Estimates for ideal, clean interfaces

With ML-predicted r2SCAN+rVV10, we obtain for orthorhombic Ag2GeS3 (100)/tetragonal CuAlS2 (101) a work of separation per unit area of 0.43 J m⁻².